Learned estimates of DFT results for known or invented materials (not simulated directly)

When a Sc2Pt/β-Ga2O3(-201) Schottky junction is calculated with ML-r²SCAN with HSE06 band edges (remark: this method failed a lab check), the n-type SBH is -0.29 eV.